Within ML-r2SCAN+rVV10 shifted to the HSE06 gap, In8Te3Se16S [I4/m] is found to have a double refraction at long wavelengths of 0.40.
C6H8BrP [Pnma] was studied in ML-r2SCAN+rVV10 shifted to the HSE06 gap, where its double refraction at long wavelengths equals 0.155.
Zn2SbO2(PO4) [Cmcm] was studied in ML-r2SCAN shifted to the HSE06 gap, where its double refraction at long wavelengths equals 0.093.
Within ML-r2SCAN+rVV10 shifted to the HSE06 gap, KLaSiS4 [P2_1] is found to have a double refraction at long wavelengths of 0.076.
NaGa(SeO4)2 [C2/m] was studied in ML-r2SCAN shifted to the HSE06 gap, where its double refraction at long wavelengths equals 0.045.
Ba3YAlS6 [R-3c] was studied in ML-r2SCAN+rVV10 shifted to the HSE06 gap, where its double refraction at long wavelengths equals 0.066.
LiCaFeF6 [P-31c] was studied in ML-r2SCAN+U shifted to the HSE06 gap, where its double refraction at long wavelengths equals 0.0109.
Within ML-r2SCAN shifted to the HSE06 gap, Ca3AlP3 [Pnma] is found to have a double refraction at long wavelengths of 0.046.